Estimates for ideal, clean interfaces

According to ML-r2SCAN+rVV10, a P-3m1 SiTe₂(01-11)/Fm-3m ThN(100) junction has a W_sep of 1.97 J/m2.
According to ML-r2SCAN+rVV10, F-43m YPtSb(110) on P-4m2 AlInAs2(100) [zincblende (110)] has a W_sep of 1.26 J/m2.